FeP4 [Cc], Se on P's site, in the growth that favours it most by ML-r2SCAN with HSE06 band edges (remark: further charges may be stable) => formation energy for E_F in the middle of the band gap 0.99 eV
SnSe2 [P-3m1], H_i, Δμ at the growth limit of lowest defect ΔH_f by ML-r2SCAN+rVV10 with HSE06 band edges (remark: further charges may be stable) => formation energy for E_F in the middle of the band gap 0.79 eV
ZnIn2Se4 [I-4], In on Zn's site, in the growth that favours it most by ML-r2SCAN with HSE06 band edges (remark: further charges may be stable) => formation energy for E_F in the middle of the band gap -0.41 eV
WTiRb2O6 [C2/c], Al_Ti by an ML model of the study of a defect (r2SCAN, against HSE06's band edges, with one trapped carrier's self-interaction removed) (remark: further charges may be stable) => E_form (mid-gap Fermi level, growth conditions favoring the defect) 0.62 eV
NaMn2GaSe4 [I-42m], Ga on Mn's site, in the growth that favours it most by ML-r2SCAN with HSE06 band edges (remark: further charges may be stable) => formation energy for E_F in the middle of the band gap 0.56 eV
CuSnS3 [P21/c], Sn_Cu, Δμ at the growth limit of lowest defect ΔH_f by ML-r2SCAN+rVV10 with HSE06 band edges (remark: further charges may be stable) => formation energy for E_F in the middle of the band gap 0.67 eV
Al3ScN4 [Amm2], Se_N by an ML model of the study of a defect (r2SCAN, against HSE06's band edges) (remark: further charges may be stable) => E_form (mid-gap Fermi level, growth conditions favoring the defect) 1.38 eV
Sc2S5 [Pbcn], Ta on Sc's site by an ML model of the study of a defect (r2SCAN, against HSE06's band edges) (remark: further charges may be stable) => E_form (mid-gap Fermi level, growth conditions favoring the defect) 1.57 eV
takedaite (Ca3B2O6), Si_B, Δμ at the growth limit of lowest defect ΔH_f by ML-r2SCAN with HSE06 band edges (remark: further charges may be stable) => formation energy for E_F in the middle of the band gap 2.06 eV
Mg2Si2As3P [C2], P on As's site, in the growth that favours it most by ML-r2SCAN with HSE06 band edges (remark: further charges may be stable) => formation energy for E_F in the middle of the band gap 0.04 eV
MgTe2 [Pa-3], Zn_Te, Δμ at the growth limit of lowest defect ΔH_f by ML-r2SCAN+rVV10 with HSE06 band edges (remark: further charges may be stable) => formation energy for E_F in the middle of the band gap 2.46 eV
Mg7GeSe2S6 [Fm-3m], P_S by an ML model of the study of a defect (r2SCAN+rVV10, against HSE06's band edges, with one trapped carrier's self-interaction removed) (remark: further charges may be stable) => E_form (mid-gap Fermi level, growth conditions favoring the defect) 0.85 eV
WO3 [Pnma], As on O's site by an ML model of the study of a defect (r2SCAN, against HSE06's band edges) (remark: further charges may be stable) => E_form (mid-gap Fermi level, growth conditions favoring the defect) -0.04 eV
ZnY2As2Se [P3m1], Li_Zn, Δμ at the growth limit of lowest defect ΔH_f by ML-r2SCAN+rVV10 with HSE06 band edges (remark: further charges may be stable) => formation energy for E_F in the middle of the band gap 0.08 eV
Be2TeS [I-42d], Ni_Be, Δμ at the growth limit of lowest defect ΔH_f by ML-r2SCAN with HSE06 band edges (remark: further charges may be stable) => formation energy for E_F in the middle of the band gap 0.81 eV
TiFe4Si3 [P4/mmm], Si vacancy, in the growth that favours it most by ML-r2SCAN with HSE06 band edges (remark: further charges may be stable) => formation energy for E_F in the middle of the band gap 2.31 eV
MgSiO3 [R-3], Cl on O's site, in the growth that favours it most by ML-r2SCAN with HSE06 band edges (remark: further charges may be stable) => formation energy for E_F in the middle of the band gap 3.33 eV
Ca4Mg8GaP9 [P-1], Cr on Ca's site by an ML model of the study of a defect (r2SCAN, against HSE06's band edges) (remark: further charges may be stable) => E_form (mid-gap Fermi level, growth conditions favoring the defect) 1.12 eV
TiSrO3 [I4/mcm], Al_Ti by an ML model of the study of a defect (r2SCAN, against HSE06's band edges) (remark: further charges may be stable) => E_form (mid-gap Fermi level, growth conditions favoring the defect) -0.15 eV
HgMgTe2 [I-42d], Li_Hg, Δμ at the growth limit of lowest defect ΔH_f by ML-r2SCAN+rVV10 with HSE06 band edges (remark: further charges may be stable) => formation energy for E_F in the middle of the band gap 0.23 eV
BaSr3Te8Au8 [I41/amd], Vac_Au, Δμ at the growth limit of lowest defect ΔH_f by ML-r2SCAN with HSE06 band edges (remark: further charges may be stable) => formation energy for E_F in the middle of the band gap 0.05 eV
Ga2Fe3Si3 [P-1], Al_Si, Δμ at the growth limit of lowest defect ΔH_f by ML-r2SCAN with HSE06 band edges (remark: further charges may be stable) => formation energy for E_F in the middle of the band gap -0.13 eV
HgCuAgGeTe4 [I-4], H_i by an ML model of the study of a defect (r2SCAN, against HSE06's band edges) (remark: further charges may be stable) => E_form (mid-gap Fermi level, growth conditions favoring the defect) 1.46 eV
Sb2SiS5 [P-1], Vac_Sb by an ML model of the study of a defect (r2SCAN, against HSE06's band edges) (remark: further charges may be stable) => E_form (mid-gap Fermi level, growth conditions favoring the defect) 0.84 eV